Neural-network predictions for known or invented materials (not first-principles results).

We ran ML-r²SCAN on amorphous As61La25Ti14 oxynitride with 22% N (remark: a learned potential made the glass) and found that its formation energy E_f is -2.16 eV/atom.
When Ti₅Al₂Sn₂Pd (No. 25) is calculated with ML-r²SCAN, the plasma energy ħω_p is 2.26 eV.
When CaPd₅ (No. 191) is calculated with ML-r²SCAN (remark: without LO-TO splitting), the maximum zone-center phonon frequency (no LO-TO splitting) is 256 cm^-1.
We ran ML-r2SCAN+rVV10 on glassy Ge-As-Sb-P (17 at.% As, 15 at.% Sb and 9 at.% P, balance Ge) (remark: a learned potential made the glass) and found that its ΔEf is 0.14 eV/atom.
When CsCuGeS₄ (No. 136) is calculated with ML-r²SCAN, the high-frequency dielectric constant ε∞ (r2SCAN) is 4.41.
When RbMnMo₂O₈ (No. 12) is calculated with ML-r2SCAN+U and HSE06, the optical permittivity ε_opt is 3.10.
When glassy tantalum niobium barium oxide (Ta₀.₅₇Nb₀.₃Ba₀.₁₃O₂.₃₀₅) is calculated with ML-r2SCAN with HSE06's shift (remark: a learned potential made the glass; this method failed a lab check), the estimated Eg (Tauc) is 4.43 eV.
We ran ML-HSE on the (1-12) surface of C2H5MgN3O5S (P-1) (from the bulk band edges) and found that its ionization potential (IP) is 8.02 eV.
When ML WSe₂/VN (100) is calculated with ML-r2SCAN+rVV10, the unrelaxed work of adhesion is 0.53 J/m2.
We ran ML-r2SCAN+rVV10 on Fm-3m LiCl(100) on I-42d CuInSe2(103) (remark: this method failed a lab check) and found that its interfacial work of separation is 0.21 J/m2.
When the (110) surface of ZrNb4Sb4 (I4/m) is calculated with ML-r²SCAN, the DFT-r2SCAN H₂O adsorption energy is -0.81 eV.
When BaSrTa₂O₇ (No. 71) is calculated with ML-r²SCAN, the me* is 0.59 m0.